ML estimates for possibly hypothetical materials.

[ML-r²SCAN+rVV10] trigonal Zn3Sb2P4 (space group P-3m1): predicted bandgap = 0.0 eV
[ML-r2SCAN] trigonal GdAc5O8 (space group P3m1): electron effective mass = 0.6 mₑ
[ML-r²SCAN+rVV10 with HSE06 band edges] tetragonal CdZnTe2 (100) [zincblende (110)]/trigonal SiO2 (10-10): VBO (CdZnTe2 − SiO2) = 3.6 eV
[ML-r2SCAN] tetragonal CdAsP (space group P43212), temperature: 300 K: lattice thermal conductivity without isotope scattering = 5 W m⁻¹ K⁻¹